| formula | space group | method | volume-normalized absorption cross section of a small nanosphere in water (700–1350 nm) [μm²/μm³] |
|---|---|---|---|
| Nb4CoPC2 | P-6m2 | ML-DFT-r2SCAN | 4.06 |
| Nd4Th4Co2C5 | Pc | ML-DFT-r2SCAN | 5.61 |